{"compound": "K₀.₅Ag₀.₅SbO₃–KTa₀.₇₅Sb₀.₂₅O₃ heterointerface (substrate: KTa₀.₅Nb₀.₅O₃(001))", "method": "an ML model of a dielectric-dependent hybrid + spin-orbit coupling", "remark": "this method failed a lab check", "hole barrier from the first layer into the second [eV]": 0.81}
{"compound": "LiAlGaSi₃AsSe", "space_group": "No. 166", "method": "ML-DFT (r2SCAN)", "bulk modulus [GPa]": 60}
{"compound": "Au-doped Cu at 550 K", "method": "ML-DFT (r2SCAN)", "free energy of segregation to grain boundaries [eV]": -0.33}
{"compound": "non-crystalline Si₀.₅₁Sr₀.₄₆Ba₀.₀₃O₀.₉₃₆N₀.₃₈₂", "method": "ML-r²SCAN+rVV10", "remark": "a learned potential made the glass", "formation energy [eV/atom]": -2.63}
{"compound": "Fr₂Cs₄Bi₉Te₁₈(101̄) surface", "space_group": "No. 12", "method": "ML-r²SCAN+rVV10", "work function [eV]": 4.66}
{"compound": "NbCoB3", "space_group": "Cmcm", "method": "ML-DFT-PBEsol", "resistivity at 300 K [μΩ cm]": 13.5}
{"compound": "ScPdGa2", "space_group": "Cmcm", "method": "ML-DFT (r2SCAN)", "formation energy [eV per atom]": -0.79}
{"compound": "GdY₇O₁₂", "space_group": "No. 24", "method": "ML-hybrid DFT (HSE06)", "hole mass [m_e]": 5.0}
{"compound": "Na₃LiSiAg₄I₄Br₈", "space_group": "No. 2", "method": "ML-DFT (r2SCAN)", "hole mass [m_e]": 2.03}
{"compound": "amorphous Ga2Si2O7 on InP", "method": "ML-r²SCAN with hybrid band edges", "remark": "a learned potential made the glass; this method failed a lab check", "electron barrier [eV]": 2.23}
{"compound": "a-Ta₈₅B₉Zr₆", "method": "ML-DFT (r2SCAN)", "remark": "a learned potential made the glass; the modulus is about 15% above a fully relaxed glass's", "Young's modulus [GPa]": 145}
{"compound": "Al in Mo at 600 K", "method": "ML-DFT (r2SCAN)", "free energy of segregation to grain boundaries [eV]": -0.24}